Learned estimates of DFT results (not simulated directly).

ML-r2SCAN predicts that the (010) surface of MgTa2N4 [Pnma] has an ionization potential of 5.24 eV.
ML-r²SCAN+U+rVV10 gives the (112) surface plane of MgNi₃O₄ [No. 123] an ionization potential of 5.19 eV.
ML-r2SCAN gives the (001) surface plane of TlCSbO₅ [No. 62] an ionization potential of 6.43 eV.
ML-r2SCAN predicts that the (010) surface of Cu2CdTiTe4 [Pmn21] has an ionization potential of 5.03 eV.
ML-r²SCAN+rVV10 predicts that the (101) surface plane of Mg(OAs)₂ [No. 19] has an ionization potential of 4.93 eV.
ML-r2SCAN predicts that the (112̄0) surface plane of germanium carbide (GeC) [No. 160] has an ionization potential of 5.49 eV.
ML-r²SCAN+rVV10 gives the (001) surface plane of NaSi₃Ge₂N₇ [No. 41] an ionization potential of 5.41 eV.
ML-r²SCAN+rVV10 gives the (001) surface plane of Sc₂TiO₅ [No. 59] an ionization potential of 6.63 eV.
ML-r2SCAN gives the (102) surface plane of TlAuSe [No. 61] an ionization potential of 4.65 eV.
ML-r²SCAN+rVV10 predicts that the (101̄1) surface plane of YNb₃Se₆ [No. 193] has an ionization potential of 4.38 eV.
ML-r²SCAN+rVV10 gives the (010) surface plane of BeSiAg₂Te₃Se [No. 15] an ionization potential of 5.44 eV.
ML-r2SCAN predicts that the (001) surface plane of CuHgSeBr [No. 51] has an ionization potential of 5.42 eV.